A fitted model's guesses for materials that may not exist (not calculations):

When a neutral Cd vacancy in ZnCdS2 in P43212 (Cd-rich) is calculated with ML-r²SCAN, the ΔE_f is 4.2 eV.

When RbBaH3 in Pm-3m is calculated with ML-r²SCAN, the effective mass (holes) is 0.6 m_e.

When Cd₀.₆₈₇₅Zn₀.₃₁₂₅Te/AlSb₀.₉₃₇₅As₀.₀₆₂₅ grown on CdTe(110) is calculated with ML-HSE06 with spin–orbit coupling (remark: this method failed a lab check), the conduction-band offset (second layer minus the first layer) is 0.2 eV.

When the (111) facet of SrCu₄Si in Cmmm, orthorhombic is calculated with ML-r²SCAN, the surface energy per unit area is 1.1 J m-2.

When Zn13Sn2Pd4Ru2Au2 in P-1 is calculated with ML-r²SCAN, the ΔH_f is -0.3 eV per atom.

When VBO₄ in Pnma, orthorhombic is calculated with ML-HSE06, the estimated VBM–CBM gap is 4.0 eV.

We ran ML-r²SCAN on Rh₅In₂N in P3̄m1, trigonal and found that its compression modulus is 209 GPa.

When R-3m KErS2(0001) on I-42m Cu2CdGeSe4(001) is calculated with ML-r²SCAN+rVV10 (remark: this method failed a lab check), the ideal work of separation (W_sep) is 0.4 J m-2.

When Cu₂BeGeS₄ in I4̄, tetragonal is calculated with ML-r²SCAN, the shear modulus of elasticity is 45 GPa.

When Sr in hcp Co at 650 K is calculated with ML-r²SCAN, the free energy of grain boundary segregation is -1.9 eV.

When amorphous Si61B22Ba17 oxynitride with 19% N is calculated with ML-r²SCAN+rVV10 (remark: a learned potential made the glass), the ΔE_form is -2.6 eV per atom.

When Ba(110) bonded to Al₂SiO₅(001) (andalusite structure) is calculated with ML-r²SCAN+rVV10 with HSE06 band edges, the Φ_Bn is 1.9 eV.

We ran ML-r²SCAN on the Be–O exchange defect in Be₂B₆O₁₁ in P1̄, triclinic (charge: 0) and found that its antisite pair formation energy (nearby sites) is 9.5 eV.

We ran ML-HSE06 on AlGaBi₁₁Sb₃ in R3m, rhombohedral and found that its estimated VBM–CBM gap is 0.0 eV.

We ran ML-r²SCAN on Ca₂MnAs₂ in P2₁/c, monoclinic and found that its electron effective mass is 1.6 m_e.

We ran ML-r²SCAN with HSE06's shift on amorphous Co59Ga28La13 oxide (remark: a learned potential made the glass; this method failed a lab check) and found that its estimated Tauc gap is 3.9 eV.